amorphous P48W40As8Ti4 oxide
functional: ML-r2SCAN meta-GGA
remark: a learned potential made the glass
static dielectric constant: 8.5